Estimates from a network trained on simulations for known or invented materials (not calculations).

CoSi (110)–Nb (110) interface by ML-r²SCAN+rVV10 (remark: this method failed a lab check) -> work of separation 4.1 J m⁻²
CuGa2AsS2 in I-4m2, S on As's site by ML-r²SCAN+rVV10 with HSE06 band edges (remark: further charges may be stable) -> (1+/0) donor level above the valence band 1.1 eV
film of Zr3Au on Si (001), with interfacial Sb by ML-DFT-r2SCAN -> interfacial energy -0.2 J m⁻²
Mn4O3(SO4) in P1, (121) surface by ML-r²SCAN+U -> E_surf 0.6 J m⁻²
amorphous HfSiO4/Lu3Ti interface by ML-DFT-r2SCAN (remark: a learned potential made the glass; this method failed a lab check) -> effective work function of the metal on the dielectric 3.7 eV
monoclinic WPS in P21/c, No. 14 by ML-DFT-r2SCAN -> static dielectric constant κ 18
tetragonal K2Tl3In4I9 in I4/mmm, No. 139 by ML-r²SCAN+rVV10 -> B0 17 GPa
monoclinic C13H19NO2 in Cc, No. 9 by ML-r²SCAN+rVV10 -> electron effective mass m* 7 m0